However they are worded, all statements below give machine-learned estimates of the named method's results, not calculations or measurements. Some random noise has been added.

For reference, the ML-estimated r2SCAN best-site segregation energy for the N interstitial at the interface between Ta and Si(110) (remark: an idealized interface) is -2.29 eV.
What does ML-estimated r2SCAN give for the dopant segregation energy of ScPt (relaxed from COD 1523662) on SiGe(001) with an interstitial Pd atom at the interface (remark: an idealized interface)? -1.5 eV.
[ML-estimated r2SCAN] The segregation energy per atom (most stable interface position minus a position inside the semiconductor) for the amorphous Ta0.6Si0.4O2.3/Si(001) heterointerface hosting an extra Pd atom between lattice sites (remark: an idealized interface; a learned potential made the glass) is -0.3 eV.
We report the ML-estimated r2SCAN interface segregation energy for one Fe atom in an interstitial position at the SiGe(001) face beneath a layer of Be (remark: an idealized interface) as -2.65 eV.
Q: What is the ML-estimated r2SCAN segregation energy per atom (most stable interface position minus a position inside the semiconductor) for Bi occupying one Si site at the interface between Sr and Si(110) (remark: an idealized interface)? A: about -2.9 eV.
Question: For an interface between Pd2Si and Ge(111) containing a single Se atom replacing Ge (remark: an idealized interface), what is the dopant segregation energy in ML-estimated r2SCAN? Answer: -2.2 eV.
Density functional theory with ML-estimated r2SCAN puts the best-site segregation energy (interface minus semiconductor interior) for interstitial F at an interface site in the Ba (bcc)/SiGe(110) stack (remark: an idealized interface) at -3.3 eV.
What does ML-estimated r2SCAN give for the dopant segregation energy of Zn substituting for Si sitting between the CoSi2 film and the Si(111) surface (remark: an idealized interface)? -1.51 eV.
The ML-estimated r2SCAN value of the dopant segregation energy (positive if the dopant prefers the semiconductor interior to every interface site) for an interface between WNi4 and Si(001) containing Te occupying one Si site (remark: an idealized interface) is -1.43 eV.
In this work, the solute segregation energy (energy with the dopant at its preferred interface site less that with it in the semiconductor) for an extra Ti atom between lattice sites at the interface between NbS and Si(001) (remark: an idealized interface) at the ML-estimated r2SCAN level is -1.7 eV.
ML-estimated r2SCAN | Be on a host lattice site where Zn meets Si(001) (remark: an idealized interface) | segregation energy (final minus initial energy as the dopant leaves the semiconductor interior for the best interface site) | -1.7 eV
ML-estimated r2SCAN puts the segregation energy per dopant atom for the Bi-on-Si substitution at the interface that Si(001) forms with amorphous Zr0.9Al0.1O1.95 (remark: an idealized interface; a learned potential made the glass) at -0.6 eV.
